V3SnSe6 (P6_3/mcm, No. 193) by ML-r2SCAN -> minimum Drude plasma frequency over polarization directions 0.79 eV
holmium digermanate (Ho2Ge2O7) (Fd-3m, No. 227) by ML-r2SCAN -> highest longitudinal-optic mode frequency at the Brillouin zone centre 761 cm⁻¹
Ta2O9Te2 (P2_1/c, No. 14) by ML-r2SCAN -> electron density-of-states effective mass 3.7 m₀
Ti4Sc2Zr4SeS9 (P3m1, No. 156) by ML-r2SCAN -> imaginary part of the interband dielectric function at 0.75 eV 48.2